# A fitted model's guesses

When La2SiWO8 [I-4] is calculated with ML-r2SCAN, the ε(0) is 15.8.

When Cr2MoWO12 [P1] is calculated with ML-r2SCAN, the ε(0) is 18.1.

When monoclinic Cu3KO6Zr2 [C2/m] is calculated with ML-r2SCAN, the ε(0) is 12.2.

When rhombohedral La6O12Te [R-3] is calculated with ML-r2SCAN, with HSE06's ε∞, the ε(0) is 17.6.

When orthorhombic Te3Y2 [Cmc21] is calculated with ML-HSEsol, the ε(0) is 14.7.

We ran ML-r2SCANh on tetragonal Ir6O15SiTh2 [I4/mmm] and found that its ε(0) is 13.6.

When trigonal AcIO8Tc2 [P-3m1] is calculated with ML-r2SCANh, the ε(0) is 6.8.

When triclinic BiCa7InO25Pb7 [P-1] is calculated with ML-r2SCAN, the ε(0) is 20.4.

We ran ML-r2SCAN+U and HSE06 on tetragonal InO6TiW [P42nm] and found that its ε(0) is 39.5.

We ran ML-r2SCAN0 on rhombohedral Ir5O24Sr9 [R-3c] and found that its ε(0) is 16.1.

When triclinic Bi10Gd3La3O24 [P1] is calculated with ML-r2SCAN+U and HSE06, the ε(0) is 30.4.

When cubic Ni2S4Si [Fd-3m] is calculated with ML-r2SCANh, the ε(0) is 11.2.